compound & symmetry & case & functional & remark & result \\
\hline
Lu$_{2}$O$_{3}$ & Pbcn & oxygen vacancy (V$_{\mathrm{O}}$), at the chemical potential limit most favorable to the defect & ML-r2SCAN with HSE06 band edges & further charges may be stable & formation energy with Fermi level in mid gap -0.67 eV \\
Al(001) in contact with ZnWO$_{4}$(010) & - & - & ML-r2SCAN+rVV10 with HSE06 band edges & - & electron barrier 0.27 eV \\